Provenance: each value below was estimated by a machine-learned model emulating the named method, and none was calculated or measured. Some random noise has been added.

[surrogate r2SCAN+rVV10] The relaxed separation work for the Au(111)/Mo-ended rhombohedral MoB2-type MoB2(0001) interface with 1.8e14 atoms/cm² of S (remark: this method has passed no lab check, and failed one on pairs that react) is 3.1 J/m².
For an interface between Al and Si(111) containing interstitial W (remark: an idealized interface), the interface segregation energy (referenced to the dopant inside the semiconductor, negative if the best interface site attracts it) at the surrogate r2SCAN level of theory is -2.8 eV.
Within the surrogate r2SCAN approximation, the interface segregation energy for As on a host lattice site at the SiGe(001) face beneath a layer of EuSi2 (ThSi2 type) (remark: an idealized interface) takes the value -0.8 eV.
Question: For the nearest-neighbour pair of a vacancy on the Si sublattice and the Ca-on-N substitution in orthorhombic Si2N2O (remark: all defects neutral), what is the defect-pair binding energy in surrogate HSE06? Answer: about 7.8 eV.
For the pair binding energy of the V_O defect as a nearest neighbour of substitutional Ga on the Zr site in HfZrO4 (remark: all defects neutral), surrogate HSE06 yields 4.5 eV.
What does surrogate HSE06 give for the binding energy (separated minus paired, all defects neutral) of La occupying one C site and a substitutional Mn atom side by side in C? about 3.3 eV.
Based on surrogate r2SCAN, the relaxed interfacial work of separation for the Ag(111)/HfO2(001) (baddeleyite structure) stack with H at 7.6 atoms per nm² between the layers (remark: not checked against measurements) is estimated at about 0.4 J/m2.
[surrogate HSE06] The total cluster binding energy for the In2GeV cluster in silicon (remark: all defects neutral) is 4.24 eV.
The relaxed separation work that surrogate r2SCAN+rVV10 assigns to the Cd(0001)/B-ended AlB2(0001) (aluminium diboride structure) interface after the addition of Ti at 12.9 atoms per nm² (remark: this method has passed no lab check, and failed one on pairs that react) is about 2.9 J/m².
Checked the surrogate r2SCAN+rVV10 relaxed separation energy per unit area for the W(110)/LaOBr(001) (matlockite structure) boundary decorated with Zr at 0.42 monolayer coverage (remark: this method failed a lab check: a work of adhesion's change between two substrates) and got 0.8 J/m².
